Surrogate-model predictions

baddeleyite-type HfO2, N_i interstitial beside an extra, interstitial N atom | ML-estimated HSE06 | binding energy (positive if they attract) (N_i(+2) + N_i(+2) → N_i–N_i(+4)): -0.1 eV
sapphire (Al2O3), vacancy of Al next to interstitial Mn | ML-estimated HSE06 | binding energy with pair and constituents neutral: 10.42 eV
4H-SiC, complex of Ni at an interstitial site and Si occupying one C site at nearest-neighbour separation | ML-estimated HSE06 (remark: shallow levels aren't counted) | location of ε(+2/+1) above the valence band edge: 0.65 eV
silicon, one Fe atom in an interstitial position as a nearest neighbour of the Hf-on-Si substitution | ML-HSE06 (remark: shallow levels aren't counted) | location of ε(+1/0) above the valence band edge: 0.79 eV